# Machine-learning estimates

We ran ML-r2SCAN+rVV10 on the cubic HfN (100)/cubic Ag2O (110) interface (remark: this method failed a lab check) and found that its work of separation per unit area is 4.2 J/m2.